{"formula": "amorphous Si71Al29 oxynitride with 18% N", "xc": "ML-r²SCAN", "remark": "a learned potential made the glass", "per-atom formation energy [eV/atom]": -2.56}
{"formula": "La4AuAs22", "sg": "Ama2", "xc": "ML-r²SCAN", "predicted VBM–CBM gap [eV]": 0.00}